Rough figures, taken from calculations and perturbed at random.

Approximate r2SCAN upper limit of the migration energy for three-dimensional diffusion for Br hopping between interstitial positions in polar orthorhombic HfO2 (+1 charge state): 2.50 eV.
The table lists the approximate r2SCAN upper limit of the migration energy for three-dimensional diffusion for vacancy-mediated Fe diffusion on the Al sublattice in θ-Al2O3 (-3 charge state, unpaired electrons: 5) as about 2.93 eV.
Approximate r2SCAN | C hopping between interstitial positions in β-Si3N4 (-2 charge state) | upper limit of the migration energy for three-dimensional diffusion | 2.73 eV
Note that the approximate r2SCAN (0 1 0) in-plane migration barrier (upper bound) for vanadium migration by the interstitial mechanism in HfO2 (Pca21, polar orthorhombic, charge +5) is 2.64 eV.
Approximate r2SCAN predicts the upper limit of the migration energy for three-dimensional diffusion for vacancy-mediated In diffusion on the Ta sublattice in WC-type TaN to be 4.34 eV.
Turning to S hopping between interstitial positions in ordered crystalline InGaZnO4 (+2 charge state), the approximate r2SCAN upper limit of the migration energy for three-dimensional diffusion amounts to about 2.76 eV.
For reference, the approximate r2SCAN upper limit of the migration energy for three-dimensional diffusion for Ge migration by the interstitial mechanism in WSe2 (P63/mmc, bulk 2H, charge 0, unpaired electrons: 2) (remark: r2SCAN's barrier changed by -0.14 eV from the smaller supercell to the larger, so it may not be converged in the cell's size; If the spin changes on the way, to 0 unpaired electrons, the barrier in r2SCAN could be as low as 0.63 eV; If the spin changes on the way, to 0 unpaired electrons, the barrier in HSE06 could be as low as 0.56 eV) is 2.37 eV.
Checked the approximate r2SCAN upper limit of the migration energy for three-dimensional diffusion for Fe hopping between interstitial positions in ordered ferroelectric HfZrO4 (neutral, unpaired electrons: 2) and got 2.8 eV.
This section concerns H hopping between interstitial positions in monoclinic HfO2 (+1 charge state), whose upper limit of the migration energy for three-dimensional diffusion in approximate r2SCAN is 1.2 eV.
With exchange and correlation described by approximate r2SCAN, the (0 1 0) in-plane migration barrier (upper bound) for Cr hopping between interstitial positions in ordered ferroelectric HfZrO4 (+3 charge state, unpaired electrons: 3) is 3.46 eV.
We consider S migration by the vacancy mechanism in HfO2 (Pca21, polar orthorhombic, on O's site, paired with a vacancy of O, charge 0) (remark: At the highest saddle the closed shell isn't the lowest electronic state), for which the approximate r2SCAN upper limit of the migration energy for three-dimensional diffusion is about 2.96 eV.
Entry for H hopping between interstitial positions in ordered ferroelectric HfZrO4 (-1 charge state): approximate r2SCAN (0 1 0) in-plane migration barrier (upper bound) = about 2.08 eV.
